# Surrogate-model predictions for real and hypothetical materials (not simulated directly)

Calculations on interstitial sulfur (S(i)) diffusion in La2GeS5 (space group P21/c) (path: the easiest) with ML-r²SCAN+rVV10 on a learned potential's paths yield a migration energy of 0.5 eV.
Calculations on Ga2MoO6 (space group Pbcn) with ML-r²SCAN+U yield an estimated VBM–CBM gap of 2.3 eV.
With ML-r²SCAN with HSE06 band edges, we obtain for a nitrogen dopant on an oxygen site in Zn3(AsO4)2 (space group P21/c) (remark: further charges may be stable) an E(0/+1) - E_VBM of 1.0 eV.
Calculations on Rb3Na4Li2Ag3O6 (space group Cmm2) with ML-r²SCAN yield an effective hole mass of 5 m0.
With ML-r²SCAN+U, we obtain for RbV3O8 (space group P21/m) a ΔH_f of -2.4 eV atom⁻¹.
With ML-r²SCAN, we obtain for CuBe2VTe4 (space group P2221) (temperature: 300) an isotopically pure average lattice thermal conductivity at 300 K (r2SCAN, BTE) of 8 W/mK.
Calculations on Gd9Ga2Fe2CoBiS21 (space group P-1) with ML-r²SCAN (remark: without LO-TO splitting) yield a highest Γ-point phonon frequency of 375 cm⁻¹.
With ML-r²SCAN+rVV10, we obtain for amorphous Co55Si27Hf18 oxide (remark: a learned potential made the glass) an elastic modulus of 92 GPa.